Estimates for ideal, clean interfaces

compound & functional & remark & ideal work of separation [J/m^2] \\
\hline
cubic ZnS (110) covered by YF3 (010) & ML-estimated r2SCAN+rVV10 & - & 0.28 \\
TeO3 (10-11) covered by AuSn (10-11) & ML-estimated r2SCAN+rVV10 & this method failed a lab check: work of separation & 2.54 \\
F-43m HfPdSn(110) on Fm-3m NiO(100) & ML-estimated r2SCAN+rVV10 & - & 1.35 \\
InOF (011) covered by Y4C5 (110) & ML-estimated r2SCAN+rVV10 & this method failed a lab check: work of separation & 2.48 \\
Pm-3m NbIr3(100) on Pm-3m YMg(100) & ML-estimated r2SCAN+rVV10 & - & 4.61 \\
CoPt (001) covered by ThNi2 (10-10) & ML-estimated r2SCAN+rVV10 & - & 4.57 \\
Cu2SiSe3 (010) covered by CuGaSe2 (110) & ML-estimated r2SCAN+rVV10 & - & 1.15 \\
P21/m ZrTe3(001) on Pnma ZrPtGe(100) & ML-estimated r2SCAN+rVV10 & - & 2.19 \\
LiOH (001) covered by ScS (100) & ML-estimated r2SCAN+rVV10 & this method failed a lab check: work of separation & 0.26 \\
Na2O (110) covered by SrRuO3 (010) & ML-estimated r2SCAN+rVV10 & this method failed a lab check: work of separation & 1.78 \\
Ag (110) covered by V3Si (110) & ML-estimated r2SCAN+rVV10 & - & 3.02 \\
Cmcm CrB(010) on Pm-3m PrB6(111) & ML-estimated r2SCAN+rVV10 & - & 3.31 \\